Estimated by a model fitted to DFT

When a complex of N at an interstitial site and In on the La sublattice at nearest-neighbour separation in A-type La2O3 is calculated with estimated HSE06, the binding energy with pair and constituents neutral is 0.41 eV.

We ran estimated HSE06 on a complex of Ta on the Si sublattice and W substituting for Si at nearest-neighbour separation in sinoite (Si2N2O) and found that its energy released by the reaction Ta_Si(+1) + W_Si(+2) → Ta_Si–W_Si(+3) is -1.05 eV.

When a nearest-neighbor pair of titanium in place of one yttrium atom and an I_O substitution in cubic Y2O3 (Ia-3) is calculated with ML-estimated HSE06 (remark: shallow levels aren't counted), the thermodynamic charge transition level (+4/+2) from the valence band is 0.37 eV.

We ran ML-HSE06 on the I_O-Te_O pair in zircon-type HfSiO4 and found that its binding energy associated with I_O(+1) + Te_O(+4) → I_O–Te_O(+5) is -0.43 eV.

When In on Ce's site next to interstitial H in ceria (CeO2) is calculated with surrogate HSE06 (remark: shallow levels aren't counted), the location of ε(0/-1) above the valence band edge is 3.45 eV.

We ran estimated HSE06 on Be at an interstitial site next to the Pd-on-Si substitution in diamond cubic Si (Fd-3m) and found that its energy released by the reaction Pd_Si(0) + Be_i(+1) → Pd_Si–Be_i(+1) is 1.17 eV.

We ran surrogate HSE06 on Ge on Si's site next to Re on C's site in 4H-SiC (P63mc) and found that its binding energy for Ge_Si(0) + Re_C(0) → Ge_Si–Re_C(0) is 0.19 eV.

When Br migration by the vacancy mechanism in Al2O3 (C2/m) (θ-phase, on O's site, paired with a vacancy of O, charge -1) is calculated with ML-estimated HSE06, the rate-limiting migration barrier is 4.54 eV.

When an extra, interstitial F atom paired with interstitial N in bixbyite In2O3 is calculated with surrogate HSE06 (remark: shallow levels aren't counted), the +1/0 charge-state transition energy above the VBM is 1.68 eV.

When Li substituting for Al next to a W atom occupying a La site in rhombohedral LaAlO3 (R-3c) is calculated with ML-estimated HSE06, the binding energy (positive if they attract) (Li_Al(-2) + W_La(+3) → Li_Al–W_La(+1)) is 1.45 eV.

When Ga at a Sn site beside C at an O site in alpha-SnO (P4/nmm) is calculated with ML-estimated HSE06, the binding energy (positive if they attract) (C_O(0) + Ga_Sn(-1) → C_O–Ga_Sn(-1)) is 0.26 eV.

When Ta on Al's site next to interstitial Al in wurtzite AlN (P63mc) is calculated with ML-HSE06, the reaction energy gain for Ta_Al(0) + Al_i(-1) → Ta_Al–Al_i(-1) is 2.84 eV.

When mobile interstitial Lu carrying total charge +3 in YOF (rhombohedral) is calculated with ML-estimated r2SCAN, the long-range migration barrier is 2.34 eV.

We ran ML-predicted HSE06 on a chlorine interstitial paired with a Ni_i interstitial in wurtzite GaN (remark: shallow levels aren't counted) and found that its +1/0 thermodynamic level (from VBM) is 2.39 eV.

When migration of interstitial W in SnO2 (P42/mnm) (rutile, charge +2) is calculated with ML-predicted r2SCAN, the migration barrier is 1.41 eV.

We ran ML-predicted HSE06 on a nearest-neighbor pair of Ga in place of one N atom and Ca at a Si site in β-Si3N4 (remark: shallow levels aren't counted) and found that its (+4/+3) level measured from the valence band maximum is 0.44 eV.

We ran surrogate HSE06 on the nearest-neighbour pair of substitutional W on the Zr site and Ti on the Hf sublattice in Hf0.5Zr0.5O2 in hafnia's polar orthorhombic form, with Hf and Zr in alternate (001) planes and found that its binding energy of the complex formed via Ti_Hf(-1) + W_Zr(-1) → Ti_Hf–W_Zr(-2) is 0.05 eV.

We ran estimated HSE06 on Fe on Mo's site next to P on Mo's site in 2H-MoS2 (P63/mmc) and found that its binding energy for E_F pinned at mid-gap is -0.05 eV.

We ran ML-estimated HSE06 on Hf on Ca's site next to Li on Ca's site in fluorite CaF2 (remark: shallow levels aren't counted) and found that its -1/-2 ionization level above the VBM is 9.39 eV.

When calcium on the gallium site paired with substitutional indium on the gallium sublattice in zinc-blende GaP (F-43m) is calculated with ML-predicted HSE06, the binding energy evaluated at the conduction band's bottom is -0.04 eV.

We ran ML-HSE06 on the 1NN complex of Hf substituting for Zn with substitutional Mg on the Zn site in zinc-blende ZnSe and found that its binding energy (attraction positive) for Hf_Zn(0) + Mg_Zn(0) → Hf_Zn–Mg_Zn(0) is 0.1 eV.

When diffusing Pd interstitials with charge +4 in Ga2O3 (β-phase) is calculated with ML-estimated r2SCAN, the migration enthalpy is 1.38 eV.

We ran ML-HSE06 on As on Si's site next to Ba on Si's site in alpha-quartz SiO2 and found that its binding energy (positive if they attract) (As_Si(+1) + Ba_Si(+1) → As_Si–Ba_Si(+2)) is 0.41 eV.

When Ag replacing a Zr atom paired with Ge substituting for Zr in monoclinic ZrO2 is calculated with ML-HSE06, the fixed-charge binding energy (q = -3) is 0.47 eV.